These calculated values have been blurred a little, so none is exact

We ran approximate HSE06 on a complex of an yttrium-for-germanium substitution and an yttrium-for-germanium substitution in hexagonal GeO₂ (remark: Y_Ge can rearrange into a lower defect) and found that its pairing energy for neutral defects (> 0 is attractive) is 2.63 eV.
We ran approximate HSE06 on a complex of a fluorine-for-oxygen substitution and a zirconium-for-hafnium substitution in polar orthorhombic HfO₂ [Pca2₁] (remark: some electrons of F_O–Zr_Hf(-3) may be the host's own) and found that its (0/3-) level relative to the valence band maximum is 5.09 eV.
We ran approximate HSE06 on B on Ga's site next to Li on Ga's site in wurtzite GaN [P63mc] and found that its pairing energy for B_Ga (q = 0) + Li_Ga (q = 0) -> (B_Ga-Li_Ga) (q = 0) (> 0 is attractive) is 0.45 eV.
When Hf on Al's site next to a vacancy of Al in α-Al2O3 [R-3c] is calculated with approximate HSE06, the (+/0) level relative to the valence band maximum is 0.71 eV.
We ran approximate HSE06 on a complex of a lattice vacancy and interstitial hydrogen in cubic diamond (C) and found that its pairing energy for V_C (q = -1) + Hᵢ (q = 0) -> (V_C-Hᵢ) (q = -1) (> 0 is attractive) is 6 eV.
We ran approximate HSE06 on a complex of an aluminum-for-zinc substitution and a lithium-for-zinc substitution in InGaZnO₄ [P2/m] (chemically ordered alloy) and found that its (+/0) level relative to the valence band maximum is 0.67 eV.
We ran approximate HSE06 on S on Si's site next to interstitial N in diamond cubic Si [Fd-3m] and found that its pairing energy for Fermi energy at the valence band edge (> 0 is attractive) is 0.67 eV.
We ran approximate HSE06 on interstitial H next to interstitial H in wurtzite BeO [P63mc] and found that its pairing energy for Hᵢ (q = +1) + Hᵢ (q = +1) -> (Hᵢ-Hᵢ) (q = +2) (> 0 is attractive) is -0.75 eV.
When Cl on C's site next to interstitial H in 4H-SiC [P63mc] is calculated with approximate HSE06, the pairing energy for Cl_C (q = +1) + Hᵢ (q = -1) -> (Cl_C-Hᵢ) (q = 0) (> 0 is attractive) is 1.86 eV.
When a complex of an arsenic-for-silicon substitution and a phosphorus-for-silicon substitution in zinc-blende SiGe (chemically ordered alloy) is calculated with approximate HSE06 (remark: As_Si–P_Si(+1) can rearrange into a lower defect; As_Si–P_Si can rearrange into a lower defect; P_Si(+1) can rearrange into a lower defect), the pairing energy for neutral defects (> 0 is attractive) is -0.25 eV.
When a complex of a nitrogen-for-arsenic substitution and a tellurium-for-arsenic substitution in zinc-blende GaAs is calculated with approximate HSE06, the pairing energy for neutral defects (> 0 is attractive) is 0.39 eV.
We ran approximate HSE06 on a complex of a carbon-for-oxygen substitution and a silicon-for-zirconium substitution in baddeleyite (ZrO₂) and found that its pairing energy for C_O (q = -2) + Si_Zr (q = 0) -> (C_O-Si_Zr) (q = -2) (> 0 is attractive) is 0.82 eV.
When magnesium diffusing interstitially in TiO₂ [I4₁/amd] (anatase, charge state +2) is calculated with approximate HSE06, the migration barrier in all three dimensions is 0.63 eV.
We ran approximate HSE06 on a complex of a sodium-for-magnesium substitution and a titanium-for-magnesium substitution in periclase (MgO) and found that its pairing energy for Fermi energy at mid-gap (> 0 is attractive) is 0.65 eV.
We ran approximate HSE06 on Ge on Al's site in wurtzite AlN [P63mc] and found that its (+/-) level relative to the valence band maximum is 5.09 eV.
When a complex of a zirconium-for-yttrium substitution and interstitial hydrogen in cubic Y₂O₃ [Ia3̄] is calculated with approximate HSE06, the pairing energy for neutral defects (> 0 is attractive) is 3.61 eV.
We ran approximate HSE06 on a complex of a beryllium-for-boron substitution and the nitrogen vacancy in h-BN [P6₃/mmc] and found that its pairing energy for neutral defects (> 0 is attractive) is 5.79 eV.
We ran approximate HSE06 on a complex of a beryllium-for-gallium substitution and a chlorine-for-oxygen substitution in monoclinic Ga₂O₃ and found that its (2+/+) level's depth below the conduction band minimum is 3.98 eV.
When a complex of a sulfur-for-oxygen substitution and interstitial lithium in alpha-quartz SiO₂ is calculated with approximate HSE06 (remark: the host may rearrange around S_O–Li_i(-1); the host may rearrange around Li_i(-1)), the pairing energy for S_O (q = 0) + Liᵢ (q = -1) -> (S_O-Liᵢ) (q = -1) (> 0 is attractive) is 0.71 eV.
We ran approximate HSE06 on a complex of an antimony-for-tin substitution and interstitial hydrogen in rutile SnO₂ and found that its pairing energy for Fermi energy at the conduction band edge (> 0 is attractive) is -0.42 eV.
When C on O's site next to F on O's site in HfZrO4 [Pc] (an ordered alloy) is calculated with approximate HSE06, the pairing energy for C_O (q = -2) + F_O (q = -1) -> (C_O-F_O) (q = -3) (> 0 is attractive) is 0.08 eV.